# Surrogate-model predictions for known or invented materials

Q: What does ML-r²SCAN+rVV10 give for orthorhombic PbO(100) on top of cubic YIr₂(110) (remark: this method failed a lab check)?
A: The work of separation is 1.4 J/m².

Q: What does ML-DFT (r2SCAN) give for v_In⁰ in Ti₂InSe in P6₃/mmc, hexagonal (In-rich conditions)?
A: The formation energy is 2.1 eV.

Task: estimate the ML-r²SCAN+rVV10 result for monoclinic TaAs₂(201̄) on top of ε-GaSe(0001) (remark: this method failed a lab check).
Answer: work of separation 0.3 J/m²

Task: estimate the ML-r²SCAN+rVV10 result for monolayer α-In2Se3 (octahedral In down) on Nb(110).
Answer: unrelaxed work of separation 5.9 J/m²

Q: What does ML-r²SCAN+rVV10 give for Sm₃GdSc₁₂Te₂₄ in P1̄, triclinic?
A: The hole mass is 0.4 m_e.

Task: estimate the ML-DFT (r2SCAN) result for a (110)-oriented surface of GdCOB in Cm, monoclinic.
Answer: surface energy 1.1 J/m²

Task: estimate the ML-r²SCAN+rVV10 with HSE06 band edges result for C2/m As2Te3(001) on Pnma Ca2Si(001).
Answer: valence offset (film less substrate) -0.4 eV

Task: estimate the ML-r²SCAN+rVV10 result for La₂₉.₁Hf₉.₇O₅₇.₅N₃.₇ glass (remark: a learned potential made the glass).
Answer: density 7.0 g/cm³

Task: estimate the ML-DFT (r2SCAN) result for Ta2Ni3Br10O20 in Cc.
Answer: bulk modulus 32 GPa

Q: What does ML-DFT (r2SCAN) give for Y₁₅AlZr₁₆O₅₆ in R3̄m, rhombohedral (remark: without LO-TO splitting)?
A: The highest zone-center phonon frequency is 769 cm⁻¹.

Q: What does an ML model of a learned potential give for antimony-tellurium-selenium-sulfur glass (36 at.% Sb, 14 at.% Te, 24 at.% Se and 26 at.% S)?
A: The density is 4.9 g/cm³.

Task: estimate the ML-hybrid DFT (HSE06) result for Sc₂Ge₂Bi₄TeSe₃ in C2/m, monoclinic.
Answer: predicted band gap 0.0 eV

Task: estimate the ML-r²SCAN with HSE06's shift result for amorphous Hf58Zr20Al19Y3 oxynitride with 46% N (remark: a learned potential made the glass; this method failed a lab check).
Answer: predicted Tauc gap 3.3 eV

Task: estimate the ML-hybrid DFT (HSE06) result for KBa2Si3InSe in Pc.
Answer: predicted band gap 1.0 eV

Q: What does ML-r²SCAN+rVV10 give for GeBrCl in R3m, rhombohedral?
A: The formation energy is -0.7 eV per atom.

Q: What does ML-r²SCAN+rVV10 give for amorphous Hf73Al16Zr6Si5 oxide (remark: a learned potential made the glass)?
A: The formation energy is -3.6 eV/atom.

Task: estimate the ML-r²SCAN+rVV10 result for monolayer WSe2 on Re(10-10).
Answer: unrelaxed work of separation 1.3 J/m²

Q: What does ML-DFT (PBEsol) give for the (01-18) surface of Ca2Si2N in R-3m?
A: The work function is 3.2 eV.

Q: What does an ML model of a learned potential give for amorphous Sb26Te31S43?
A: The density is 4.7 g/cm³.

Task: estimate the ML-r²SCAN with HSE06 band edges result for v_O in barium orthostannate in I4/mmm, tetragonal (Δμ at the growth limit of lowest defect ΔH_f) (remark: further charges may be stable).
Answer: formation energy with Fermi level in mid gap 0.4 eV

Task: estimate the ML-DFT (r2SCAN) result for K2Pt(CAs)6 in P-31m.
Answer: shear modulus 10 GPa

Q: What does ML-DFT (r2SCAN) give for a (110)-oriented surface of RhPt₃Zn₄ in P4/mmm, tetragonal?
A: The surface energy is 1.6 J/m².

Q: What does ML-r²SCAN+rVV10 with HSE06 band edges give for a film of Rh(001) on Sn-terminated orthorhombic perovskite-type SrSnO₃(010)?
A: The electron barrier is 1.3 eV.

Q: What does ML-r²SCAN with HSE06's shift give for germanium-tellurium-selenium glass (34 at.% Ge, 59 at.% Te and 7 at.% Se) (remark: a learned potential made the glass; this method failed a lab check)?
A: The predicted Tauc gap is 0.5 eV.